ML estimates for known or invented materials (not calculations)

With ML-r2SCAN, we obtain for KNb4O4F2 (space group P4/mmm, no. 123) a predicted band gap of 0.0 eV.
With ML-r2SCAN, we obtain for the (0001) surface of SrGeTeO6 (space group P312) an ionization potential of 4.5 eV.
Calculations on GeV2O7 (space group Pa-3, no. 205) with ML-r2SCAN+rVV10 yield a formation energy of -2.3 eV per atom.
With an ML model of the study of a defect (r2SCAN+rVV10, against HSE06's band edges), we obtain for interstitial O in Cu2CdGeTe3Se (space group Cm) (remark: further charges may be stable) a defect's formation energy in mid-gap, under the growth that favours it of 1.9 eV.
With ML-r2SCAN+rVV10, we obtain for glassy Si0.33Al0.24Mg0.23B0.2O1.55 (remark: a learned potential made the glass) a formation energy of -2.9 eV/atom.
Calculations on a missing Er atom in ErBi2O4Br (space group P4/mmm, no. 123) (under the most favorable growth conditions for the defect) with ML-r2SCAN with HSE06 band edges (remark: further charges may be stable) yield a formation energy with Fermi level in mid gap of 5.1 eV.
Calculations on Sb3Pb on amorphous HfSiO4 with ML-r2SCAN (remark: a learned potential made the glass) yield a unrelaxed work of separation of 0.2 J/m².
With ML-rev-vdW-DF2, we obtain for SnPSe (space group C2, no. 5) a predicted band gap of 0.4 eV.
With ML-HSE06 + SOC, we obtain for the In0.25Al0.125Ga0.625As/gallium arsenide heterojunction (substrate: GaAs(110)) (remark: this method failed a lab check) a hole barrier from the first layer into the second of 0.1 eV.
With ML-r2SCAN0, we obtain for RuGa (space group P213) a static dielectric constant of 27.
With ML-r2SCAN+rVV10, we obtain for zinc(0001) deposited on polar orthorhombic hafnia-structured hafnium oxide (210) (remark: this method failed a lab check) a work of separation of 0.8 J/m².
With ML-r2SCAN, we obtain for Sc3ReO (space group R-3c) a predicted band gap of 0.0 eV.